# Output of a DFT surrogate for known or invented materials (not first-principles results)

Calculations on Sc2W3Ge4 (space group Pnma) with ML-r²SCAN yield an abs. cross section per particle volume (small sphere in water, 400–700 nm) of 11.3 μm²/μm³.